Output of a DFT surrogate for possibly hypothetical materials (not simulated directly):

Q: What does ML-r²SCAN+rVV10 give for trigonal Na<sub>3</sub>InGaSn<sub>4</sub>At<sub>7</sub>Br<sub>6</sub> (P3, no. 143)?
A: The hole DOS effective mass is 1.3 m_0.

Task: estimate the ML-r²SCAN+U+rVV10 result for NiW2O6 (P3121).
Answer: hole DOS effective mass 5 m_0

Q: What does ML-r2SCAN meta-GGA give for monoclinic CdSbS<sub>2</sub>Cl (P2<sub>1</sub>/m, no. 11)?
A: The hole DOS effective mass is 2.9 m_0.

Task: estimate the ML-r2SCAN meta-GGA result for trigonal Ba<sub>3</sub>ThGe<sub>2</sub>O<sub>9</sub> (P-3m1, no. 164).
Answer: hole DOS effective mass 6 m_0

Q: What does ML-r²SCAN+rVV10 give for trigonal Rb<sub>2</sub>Ga<sub>3</sub>Sb<sub>2</sub>Te<sub>2</sub>As<sub>3</sub> (P3m1, no. 156)?
A: The hole DOS effective mass is 1.3 m_0.

Task: estimate the ML-r2SCAN meta-GGA result for cubic Cs<sub>6</sub>MgH<sub>8</sub> (Fm-3m, no. 225).
Answer: hole DOS effective mass 2.3 m_0

Q: What does ML-r²SCAN+rVV10 give for monoclinic Cs<sub>3</sub>Rb<sub>2</sub>MgAu<sub>2</sub>Br<sub>5</sub> (P2<sub>1</sub>, no. 4)?
A: The hole DOS effective mass is 5 m_0.

Task: estimate the ML-r²SCAN+rVV10 result for monoclinic MgGa<sub>2</sub>TeSe<sub>6</sub> (C2/c, no. 15).
Answer: hole DOS effective mass 2.3 m_0